Y₄SbP₃ (Cmmm, #65); ML-HSE; predicted band gap: 0.00 eV